Neural-network predictions:

ML-r2SCAN meta-GGA gives Y2FeNiAu4 (space group Amm2) a volume of 18.4 Å³ per atom.
ML-r2SCAN meta-GGA predicts that Te3Cu2Si4 (space group C2/m) has a Poisson ratio of 0.254.